Neural-network predictions for known or invented materials:

Compound  Symmetry  Theory  Onset of direct absorption at 1 per μm [eV]
monoclinic Ra<sub>2</sub>O<sub>3</sub>  #14  ML-r2SCAN shifted to the HSE06 gap  4.2